Neural-network predictions for materials that may not exist (not simulated directly):

compound; functional; remark; gate threshold voltage shift [V]
a-SiO₂/a-HfO₂ heterostructure with a ternary oxide interlayer of 75 cation% P and 25 cation% W; ML-DFT-r2SCAN; "a learned potential made the glass; this method failed a lab check; the HfO2 is largely crystalline"; -0.462
a-SiO₂/a-HfO₂ heterostructure with a ternary oxide interlayer of 75 cation% B and 25 cation% Th; ML-DFT-r2SCAN; "a learned potential made the glass; this method failed a lab check; the HfO2 is largely crystalline"; -0.261
a-SiO₂/a-HfO₂ heterostructure with a ternary oxide interlayer of 75 cation% Ge and 25 cation% Dy; ML-DFT-r2SCAN; "a learned potential made the glass; this method failed a lab check; the HfO2 is largely crystalline"; -0.130
a-SiO₂/a-HfO₂ heterostructure with a ternary oxide interlayer of 50 cation% Mg and 50 cation% Nd; ML-DFT-r2SCAN; "a learned potential made the glass; this method failed a lab check; the HfO2 is largely crystalline"; -0.476